Crystal  Symmetry  Case  Method  E_vac − E_VBM [eV]
Sc2OSe2 (0 0 1) surface  Pnma  from the bulk band edges  ML-HSE06  6.4